Machine-learning estimates for known or invented materials (not first-principles results):

formula; symmetry; case; theory; remark; result
Ba2NpO5; C2/c; -; ML-r2SCAN+rVV10; -; modulus of rigidity (G) 38.4 GPa
amorphous arsenic-selenium (15 at.% As and 85 at.% Se); -; -; ML-DFT-HSE06; a learned potential made the glass; predicted Eg (without band tails) 2.16 eV
CoNiSi; C2/m; -; ML-DFT-r2SCAN; -; bulk modulus B0 215 GPa
PbCu2O2; I41/amd; -; ML-DFT-r2SCAN; -; r2SCAN electronic dielectric constant 7.77
CsRbZrTe3; P21/c; (001) surface, from the bulk band edges; ML-DFT-r2SCAN; -; ionisation energy 3.73 eV
zinc metaphosphate(11-2) slab; C2/m; -; ML-DFT-r2SCAN; -; ionisation energy 8.34 eV
Sc3MgNi2; P4/mmm; -; ML-DFT-r2SCAN; -; bulk modulus B0 77 GPa
InAs–Cd0.0625Mg0.9375S0.5Te0.5 heterointerface on GaSb(110); -; -; ML-HSE06 with spin–orbit coupling; this method failed a lab check; valence-band edge of InAs above that of Cd0.0625Mg0.9375S0.5Te0.5 0.98 eV
Zr4TiZn7; P-1; -; ML-DFT-r2SCAN; -; plasma energy ħω_p 2.10 eV
cubic YSe (100)/orthorhombic BaBr2 (101); -; -; ML-r2SCAN+rVV10; this method failed a lab check; interfacial work of separation 0.46 J/m²
Ti4WMnInAl; P4/mmm; -; ML-DFT-r2SCAN; -; enthalpy of formation -0.22 eV atom⁻¹
Ga2AsP (001)/HfNi2Si2 interface; -; -; ML-r2SCAN with HSE06 band edges; this method failed a lab check; n-SBH 1.11 eV
orthorhombic Ag2BaSnSe4 (001) on orthorhombic NaMgF3 (010); -; -; ML-r2SCAN+rVV10 with HSE06 band edges; -; valence-band edge of Ag2BaSnSe4 above that of NaMgF3 5.40 eV
amorphous germanium-silicon-tellurium-sulfur (18 at.% Ge, 54 at.% Si, 20 at.% Te and 8 at.% S); -; -; ML-r2SCAN+rVV10; a learned potential made the glass; volumetric mass density 3.79 g/cm3
P63/mmc AgCoO2(10-10) on P-4m2 CdZnTe2(100) [zincblende (110)]; -; -; ML-r2SCAN+rVV10 with HSE06 band edges; -; valence-band edge of AgCoO2 above that of CdZnTe2 -1.22 eV
amorphous As28Ge10Se41Te21; -; -; ML-r2SCAN+rVV10; a learned potential made the glass; tensile modulus 16.4 GPa